Neural-network predictions:

Cs₂Hf₅Tl₃F₂₅ (space group Cmce, orthorhombic), Fᵢ by ML-r2SCAN with HSE06 band edges (remark: further charges may be stable) => charge-state transition level (+/0) referenced to the VBM 1.14 eV